Estimates for ideal, clean interfaces

Formula; Functional; Work of separation [J/m²]
film of tetragonal Mo3B2(100) on tetragonal tin(101); surrogate r2SCAN+rVV10; 3.21
film of orthorhombic CaAg(010) on rutile ruthenium dioxide (101); surrogate r2SCAN+rVV10; 2.28